Estimated by a model fitted to DFT

| formula | space group | system | functional | remark | result |
|---|---|---|---|---|---|
| rocksalt MgO | - | Al_Mg-O_Mg complex | ML-estimated HSE06 | - | binding energy (positive if they attract) (Al_Mg(+1) + O_Mg(-4) + e⁻ → Al_Mg–O_Mg(-4)) 2.37 eV |
| HfZrO4 | Pc | Ca on Hf's site next to interstitial O, an ordered alloy | surrogate HSE06 | - | binding energy (positive if they attract) (between neutral defects) 1.46 eV |
| β-Ga2O3 | C2/m | P on O's site next to a vacancy of O | ML-HSE06 | shallow levels aren't counted | transition level above valence band (+3/+1) 1.8 eV |
| 4H-SiC | P63mc | Sb on Si's site next to interstitial F | ML-estimated HSE06 | shallow levels aren't counted | transition level above valence band (+2/0) 0.41 eV |
| diamond cubic Si | #227 | Ag_Si-Sb_Si complex | surrogate HSE06 | shallow levels aren't counted | transition level above valence band (0/-1) 0.79 eV |
| α-quartz SiO2 | - | fluorine hopping between interstitial positions, singly positive | ML-predicted r2SCAN | - | migration barrier 1.45 eV |
| beta-Si3N4 | P63/m | vacancy of Si next to interstitial Mn | surrogate HSE06 | shallow levels aren't counted | transition level above valence band (-1/-2) 2.78 eV |
| fcc Ag | - | gold–vacancy pair moving on the silver sublattice | ML-predicted r2SCAN | - | migration barrier 0.7 eV |
| ZB GaAs | - | pair made of lithium replacing gallium and the vanadium interstitial | ML-estimated HSE06 | shallow levels aren't counted | transition level above valence band (+1/0) 0.09 eV |
| InGaAs2 | P-4m2 | Sn migration by the interstitial mechanism, ordered zinc-blende, charge 0 | ML-r2SCAN | - | migration barrier 0.55 eV |
| diamond (C) | - | Sr_C-Li_i complex | surrogate HSE06 | - | binding energy (positive if they attract) (Sr_C(-2) + Li_i(+1) → Sr_C–Li_i(-1)) 4.43 eV |
| theta-Al2O3 | - | N_O-Zn_Al complex | estimated HSE06 | - | binding energy (positive if they attract) (between neutral defects) 1.3 eV |